At the ML-hybrid DFT (HSE06) level, Sr$_{3}$As$_{2}$P$_{2}$S$_{9}$ in Pna2$_{1}$ shows an ion-clamped dielectric constant of 5.1.
At the ML-r2SCAN+rVV10 level, amorphous tungsten hafnium silicon oxynitride (W$_{0.74}$Hf$_{0.18}$Si$_{0.08}$O$_{1.959}$N$_{0.521}$) (remark: a learned potential made the glass) shows a density of 6.7 g/cm^3.
According to ML-r2SCAN+U, vanadium cadmium oxide (VCd$_{2}$O$_{5}$) in Cmce has a modulus of rigidity of 24 GPa.
At the ML-DFT (r2SCAN) level, Ta with S in solid solution (500 K) shows a Gibbs free energy of grain boundary segregation of -2.3 eV.